Surrogate-model predictions

compound	space group	case	method	remark	E(3+/2+) - E_VBM [eV]
monoclinic HfO2	P21/c, no. 14	complex of vanadium in an interstitial position and Li in an interstitial position	ML-HSE	shallow levels aren't counted	3.01